Estimated by a model fitted to DFT

## sinoite (Si2N2O), H_i interstitial beside Zn on the Si site
estimated HSE06 results
remark: shallow levels aren't counted
transition level above valence band (-1/-3): 5.61 eV